Estimated by a model fitted to DFT

At the ML-predicted HSE06 level, the Cu_Hf-Nb_Hf complex in monoclinic HfO2 (remark: shallow levels aren't counted) shows a position of the -3/-4 level above the VBM of 5.23 eV.